Estimates, from a fitted model

For each compound: ML-estimated lattice component of the thermal conductivity [W/(m K)]; ML-estimated volume per atom [Å^3]; ML-estimated total thermal conductivity [W m⁻¹ K⁻¹]; ML-estimated energy of formation [eV atom⁻¹]; ML-estimated shear modulus [GPa]
Ga0.2Al0.8Sb 23.3, 29, 16.7, -0.26, 31
Ge3Ru 3.24, 16.5, 3.94, -0.20, 71
NbCoIn 6.5, 16.5, 6.9, -0.15, 67
Yb0.94Cr0.1Fe3.9P12.07 8.4, 13.8, 8.7, -0.56, 110
Al2In3Ag3Se9 0.94, 26, 0.62, -0.64, 16
Ta0.81CoSb0.75Fe0.25 3.94, 15.6, 4.94, -0.27, 69
ZrNiSb6 1.76, 24, 12.2, -0.35, 40
SiPtGa6 2.32, 17.8, 21.4, -0.32, 35
TlScP2Se6 0.70, 27, 1.08, -0.68, 11
CdSnSb2 2.74, 34, 3.41, -0.05, 18
GeSbTe3 0.75, 31, 0.69, -0.13, 15
RhSi0.92N0.08 5.4, 13.1, 8.1, -0.72, 100
SrAgGe 1.79, 24, 16.9, -0.46, 31
CuBiTe2 0.92, 28, 1.03, -0.20, 17
CsYbCdS3 1.44, 28, 1.31, -1.63, 17